At the ML-r²SCAN+rVV10 level, ML PtS₂/Cu(111) shows a work of separation without relaxation of 1.3 J/m². At the ML-r²SCAN+rVV10 level, monolayer Bi2Se3 on Al(111) shows a work of separation without relaxation of 0.5 J/m². According to ML-r²SCAN+rVV10, monolayer ZrSe3 on Bi(01-12) has a work of separation without relaxation of 0.5 J/m². At the ML-r²SCAN+rVV10 level, ML ZrNCl/Ti₃C₂Cl₂ shows a work of separation without relaxation of 0.2 J/m². At the ML-r²SCAN+rVV10 level, ML HfSe₂/ZrTe₂ shows a work of separation without relaxation of 0.2 J/m². According to ML-r²SCAN+rVV10, ML h-BN/Pt(111) has a work of separation without relaxation of 0.5 J/m². At the ML-r²SCAN+rVV10 level, ML PtS₂/Co(10-10) shows a work of separation without relaxation of 2.1 J/m². According to ML-r²SCAN+rVV10, ML WSi₂N₄/Sc(0001) has a work of separation without relaxation of 0.8 J/m². According to ML-r²SCAN+rVV10, ML InSe/Hf(0001) has a work of separation without relaxation of 4.6 J/m². At the ML-r²SCAN+rVV10 level, monolayer BiOI on Sc(0001) shows a work of separation without relaxation of 1.2 J/m². At the ML-r²SCAN+rVV10 level, ML ZrNCl/RhTe₂ shows a work of separation without relaxation of 0.2 J/m². At the ML-r²SCAN+rVV10 level, ML Sb₂Te₃/AuAl₂(111) shows a work of separation without relaxation of 0.8 J/m². According to ML-r²SCAN+rVV10, ML h-BN/NbSe₂ has a work of separation without relaxation of 0.3 J/m². At the ML-r²SCAN+rVV10 level, monolayer SnSe on Sn(100) shows a work of separation without relaxation of 0.6 J/m². According to ML-r²SCAN+rVV10, ML GeS/Ti(11-20) has a work of separation without relaxation of 6.4 J/m². According to ML-r²SCAN+rVV10, ML GaTe/Ir(100) has a work of separation without relaxation of 1.6 J/m². At the ML-r²SCAN+rVV10 level, ML PtS₂/As(0001) shows a work of separation without relaxation of 0.3 J/m². At the ML-r²SCAN+rVV10 level, monolayer HfSe2 on Tl(10-10) shows a work of separation without relaxation of 0.5 J/m². At the ML-r²SCAN+rVV10 level, ML α-In₂Se₃ (octahedral In down)/In(101) shows a work of separation without relaxation of 0.5 J/m². At the ML-r²SCAN+rVV10 level, monolayer BiOCl on Ru(11-20) shows a work of separation without relaxation of 0.9 J/m². According to ML-r²SCAN+rVV10, ML phosphorene/Cu(110) has a work of separation without relaxation of 1.7 J/m². According to ML-r²SCAN+rVV10, ML Bi₂Te₃/Pt₃Sn(111) has a work of separation without relaxation of 1.1 J/m². At the ML-r²SCAN+rVV10 level, ML PbI₂/Re(10-10) shows a work of separation without relaxation of 0.7 J/m². At the ML-r²SCAN+rVV10 level, ML WS₂/Ir(100) shows a work of separation without relaxation of 1.7 J/m².